None of the values below was calculated or measured; each is a machine-learned estimate of what the named method would yield. Some random noise has been added.

Estimated r²SCAN+rVV10 | Ni(001) deposited over 8.6 F atoms per square nanometre on LiTaO3(11-20) (remark: this method failed a lab check: a work of adhesion's change between two substrates) | work of separation after relaxation | 2.0 J/m2
Method: estimated r²SCAN; property: segregation energy (negative when the best interface site is more stable than a site inside the semiconductor); structure: an interstitial S atom sitting between the Mo (bcc) film and the Si(100) surface (remark: an idealized interface); value: -1.88 eV.
System: a single Ga atom replacing Si placed at the ErSb-on-Si(110) interface (remark: an idealized interface); functional: estimated r²SCAN; dopant segregation energy: -0.9 eV.
For an interface between SrSi (relaxed from COD 1538529) and Ge(100) containing Al substituting for Ge (remark: an idealized interface), estimated r²SCAN gives the segregation energy (energy change on moving the dopant from inside the semiconductor to its most stable interface site) as -0.43 eV.
For the W(110)-on-N-ended tungsten carbide-type TaN(10-12) interface carrying a sheet density of 1.1e15 F atoms per cm² (remark: this method has passed no lab check, and failed one on pairs that react), we find the estimated r²SCAN+rVV10 relaxed separation energy per unit area to be 0.9 J/m2.
We consider a pair made of a Sn substitutional on Ge and the Na interstitial in zinc-blende SiGe (compositionally ordered alloy), for which the estimated HSE E$_{bind}$ (neutral pair from neutral constituents, isolated defects minus complex) is 0.14 eV.
